Values estimated by a neural network for real and hypothetical materials (not first-principles results)

ML-r2SCAN predicts that Y3Au2 deposited on F-terminated diamond(111) has an interfacial energy per unit area (γ_int) of -5.41 J/m^2.
ML-r2SCAN predicts that a (100)-oriented surface of Ti2SiSn3As2P6 (Pnma, #62) has a γ_surf of 0.58 J/m^2.